Surrogate-model predictions

ML-predicted r²SCAN+rVV10 gives an I4<sub>1</sub>/amd Sn(101)/I4/mcm V<sub>5</sub>Si<sub>3</sub>(110) stack an ideal work of separation (W<sub>sep</sub>) of 2.8 J m⁻².
ML-predicted r²SCAN+rVV10 predicts that an I4/mcm Cr<sub>5</sub>B<sub>3</sub>(101)/Fm-3m Pd(111) stack has an ideal work of separation (W<sub>sep</sub>) of 4.9 J m⁻².
ML-predicted r²SCAN+rVV10 predicts that a Pnma MoGe<sub>2</sub>(101)/R3m GeTe(11-20) stack (remark: this method failed a lab check: work of separation) has an ideal work of separation (W<sub>sep</sub>) of 1.5 J m⁻².
ML-predicted r²SCAN+rVV10 gives a P-3m1 SrMg<sub>2</sub>Sb<sub>2</sub>(10-11)/P4<sub>1</sub>2<sub>1</sub>2 TeO<sub>2</sub>(101) stack an ideal work of separation (W<sub>sep</sub>) of 0.9 J m⁻².
ML-predicted r²SCAN+rVV10 predicts that an Im-3m V(110)/Ibam Ba<sub>2</sub>ZnBi<sub>2</sub>(110) stack (remark: this method failed a lab check: work of separation) has an ideal work of separation (W<sub>sep</sub>) of 1.3 J m⁻².
ML-predicted r²SCAN+rVV10 gives a Fm-3m Au(111)/R-3 CrBr<sub>3</sub>(0001) stack (remark: this method failed a lab check: work of separation) an ideal work of separation (W<sub>sep</sub>) of 0.4 J m⁻².
ML-predicted r²SCAN+rVV10 gives P6/mmm TaB2(10-12) on Im-3m W(100) an ideal work of separation (W<sub>sep</sub>) of 6.4 J m⁻².
ML-predicted r²SCAN+rVV10 predicts that Pm-3m LaPb3(110) on Cmcm Fe3Al2Si4(010) has an ideal work of separation (W<sub>sep</sub>) of 2.2 J m⁻².
ML-predicted r²SCAN+rVV10 predicts that a Cmcm ZrGe<sub>2</sub>(001)/P-3m1 BaMg<sub>2</sub>Bi<sub>2</sub>(10-11) stack (remark: this method failed a lab check: work of separation) has an ideal work of separation (W<sub>sep</sub>) of 1 J m⁻².
ML-predicted r²SCAN+rVV10 gives Pt<sub>3</sub>Sn(111) in contact with WSi<sub>2</sub>(001) (remark: this method has passed no lab check, and failed one on pairs that react) a separation work of 3.6 J m⁻².
ML-predicted r²SCAN+rVV10 predicts that Fm-3m Au(100) on F-43m ZnSe(110) (remark: this method failed a lab check: work of separation) has an ideal work of separation (W<sub>sep</sub>) of 0.9 J m⁻².
ML-predicted r²SCAN+rVV10 gives a C2/m TaTe<sub>2</sub>(20-1)/C2/m Zn<sub>2</sub>V<sub>2</sub>O<sub>7</sub>(110) stack (remark: this method failed a lab check: work of separation) an ideal work of separation (W<sub>sep</sub>) of 0.3 J m⁻².
ML-predicted r²SCAN+rVV10 gives P63/mmc Ti3Al(10-10) on P-62m Pd2Si(10-10) an ideal work of separation (W<sub>sep</sub>) of 3.9 J m⁻².
ML-predicted r²SCAN+rVV10 gives an I4/mmm Ba<sub>3</sub>In<sub>2</sub>O<sub>6</sub>(001)/P4/nmm PrOCl(001) stack an ideal work of separation (W<sub>sep</sub>) of 0.5 J m⁻².
ML-predicted r²SCAN+rVV10 predicts that a P-42<sub>1</sub>c Pd<sub>4</sub>Se(110)/P6<sub>3</sub>/mmc V<sub>2</sub>AlC(0001) stack has an ideal work of separation (W<sub>sep</sub>) of 5.1 J m⁻².
ML-predicted r²SCAN+rVV10 gives a Pm-3m ThRh<sub>3</sub>(111)/Pm-3m CoGa(111) stack an ideal work of separation (W<sub>sep</sub>) of 4 J m⁻².
ML-predicted r²SCAN+rVV10 gives Pm-3m VIr3(100) on P63/mmc LaSeF(10-14) (remark: this method failed a lab check: work of separation) an ideal work of separation (W<sub>sep</sub>) of 2.1 J m⁻².
ML-predicted r²SCAN+rVV10 predicts that a P4/mmm MnIr(112)/Cmcm Ta<sub>3</sub>N<sub>5</sub>(001) stack (remark: this method failed a lab check: work of separation) has an ideal work of separation (W<sub>sep</sub>) of 2.8 J m⁻².
ML-predicted r²SCAN+rVV10 predicts that Pm-3m YZn(111) on P6/mmm CoSn(10-10) has an ideal work of separation (W<sub>sep</sub>) of 3.1 J m⁻².
ML-predicted r²SCAN+rVV10 predicts that a R-3m Ti<sub>8</sub>C<sub>5</sub>(0001)/P6<sub>3</sub>/mmc Pt<sub>2</sub>B(0001) stack has an ideal work of separation (W<sub>sep</sub>) of 6.2 J m⁻².
ML-predicted r²SCAN+rVV10 gives Im-3m Ta(110) on Pm-3m TiRe(111) an ideal work of separation (W<sub>sep</sub>) of 5.2 J m⁻².
ML-predicted r²SCAN+rVV10 gives a P-3m1 TiSe<sub>2</sub>(0001)/P6<sub>3</sub>/mcm Hf<sub>5</sub>Ge<sub>3</sub>(10-11) stack an ideal work of separation (W<sub>sep</sub>) of 2 J m⁻².
ML-predicted r²SCAN+rVV10 predicts that a P2<sub>1</sub>/c Ca<sub>3</sub>WO<sub>6</sub>(10-1)/Pm-3m ScF<sub>3</sub>(110) stack has an ideal work of separation (W<sub>sep</sub>) of 1.9 J m⁻².
ML-predicted r²SCAN+rVV10 gives Pt<sub>3</sub>Sn(111) in contact with LaInO<sub>3</sub>(100) (remark: this method failed a lab check: a work of adhesion's change between two substrates) a separation work of 1.4 J m⁻².
ML-predicted r²SCAN+rVV10 gives P63/mcm Sc5Si3(10-10) on Fd-3m SrPd2(110) an ideal work of separation (W<sub>sep</sub>) of 3.3 J m⁻².
ML-predicted r²SCAN+rVV10 gives I4/mmm In(101) on Im-3m W(100) an ideal work of separation (W<sub>sep</sub>) of 3.6 J m⁻².
ML-predicted r²SCAN+rVV10 predicts that a C2/m Nb<sub>6</sub>C<sub>5</sub>(021)/Fm-3m CsF(100) stack (remark: this method failed a lab check: work of separation) has an ideal work of separation (W<sub>sep</sub>) of 0.9 J m⁻².
ML-predicted r²SCAN+rVV10 predicts that a P4/mmm NbIr(100)/Pm-3m ZrRu(110) stack has an ideal work of separation (W<sub>sep</sub>) of 4.8 J m⁻².
ML-predicted r²SCAN+rVV10 gives an I-42d CaGeN<sub>2</sub>(001)/I4<sub>1</sub>/a CaWO<sub>4</sub>(001) stack an ideal work of separation (W<sub>sep</sub>) of 1.9 J m⁻².
ML-predicted r²SCAN+rVV10 gives a P4/mmm NbRu(111)/Fm-3m Au(100) stack an ideal work of separation (W<sub>sep</sub>) of 3.5 J m⁻².
ML-predicted r²SCAN+rVV10 gives a Fm-3m LiH(100)/Fdd2 PtF<sub>4</sub>(010) stack an ideal work of separation (W<sub>sep</sub>) of 2 J m⁻².
ML-predicted r²SCAN+rVV10 gives an I4/mcm Mo<sub>2</sub>B(101)/Pm-3m LaMg(100) stack an ideal work of separation (W<sub>sep</sub>) of 2.9 J m⁻².